Compound & Space group & Case & Method & Remark & Result \\
\hline
monoclinic Sb3AsTe6 & P21/m, no. 11 & - & ML-r2SCAN+rVV10 & - & elastic constant (C44) 8 GPa \\
orthorhombic Tl2Te3 & Cmc21, no. 36 & F_Te, in the growth environment that most promotes this defect & ML-r2SCAN+rVV10 with HSE06 band edges & further charges may be stable & formation energy with Fermi level at valence band top (charge +1) 0.5 eV \\
GdAl4Pd8 & Cm & - & ML-r²SCAN & - & largest spin moment within a sphere 7.1 μB \\
LiBa2Sn & Pnma & - & ML-r²SCAN & - & longitudinal sound speed 2.9 km/s \\
tetragonal Ba4Pt4Si & P42/n, no. 86 & - & ML-r²SCAN & - & cohesive energy with spin-orbit coupling 4.6 eV/atom \\
hexagonal Ba5Sn5Sb & P-6m2, no. 187 & - & ML-r²SCAN & - & elastic constant (C44) 16 GPa \\
TiMoAuIn & Pmmm & - & ML-r²SCAN & - & rms Fermi velocity 3.8 ×10⁵ m/s \\
GaGe & P213 & - & ML-r²SCAN & - & vibrational free energy (1000 K) -422 meV/atom \\